According to ML-DFT-r2SCAN, a-Y2O3-Nb2O5 (molar ratio 96:4) (remark: a learned potential made the glass) has an ε(0) of 18.8. At the ML-r²SCAN+rVV10 with HSE06 band edges level, the gold(111)/platinum disulfide monolayer contact (remark: this method failed a lab check) shows an electron Schottky barrier of 0.85 eV. According to ML-DFT-r2SCAN, ZnCeAsN (R-3m) has an electron effective mass m* of 6.4 m0. According to ML-DFT-PBEsol, the (10-11) surface of YTe (P63/mmc) has a work function of 2.84 eV.